1. amorphous Si91Al9 oxynitride with 39% N: ML-r2SCAN (remark: a learned potential made the glass) static relative permittivity 5.92
2. In$_{0.5}$Al$_{0.0625}$Ga$_{0.4375}$As/In$_x$Ga$_{1-x}$As (x = 0.5) heterojunction on a (001) Al$_{0.5}$Ga$_{0.5}$As$_{0.25}$Sb$_{0.75}$ substrate: ML-HSE06 with spin–orbit coupling (remark: this method failed a lab check) valence band offset ΔE$_v$ (positive if lower in In$_{0.5}$Ga$_{0.5}$As) -0.03 eV
3. ScCuBaTe$_2$S (space group Cmcm): ML-r2SCAN+rVV10 effective mass of holes 0.44 mₑ
4. C16H8O10V2 (space group I4122), Cl on O's site: an ML model of the study of a defect (r2SCAN, against HSE06's band edges) (remark: further charges may be stable) defect formation energy (DFE) with E$_F$ at the center of the band gap, under defect-favoring growth conditions 1.71 eV
5. BN4OF13 (space group P212121): ML-r2SCAN rigidity modulus 3.77 GPa
6. Li$_3$NbO$_4$(110) grown on KLaS$_2$(0001): ML-r2SCAN+rVV10 (remark: this method failed a lab check) work of interfacial separation 0.41 J/m^2
7. hexagonal GaN(10$\bar{1}$0) grown on HfO$_2$(011) [Pbca]: ML-r2SCAN+rVV10 (remark: this method failed a lab check) work of interfacial separation 1.80 J/m^2
8. Zn$_3$Mg$_4$Ca$_6$Ba$_2$As$_{10}$ (space group P2$_1$/c): ML-r2SCAN average lattice thermal conductivity κ$_L$ at room temperature without isotope scattering (Boltzmann transport equation, r2SCAN) 1.64 W m-1 K-1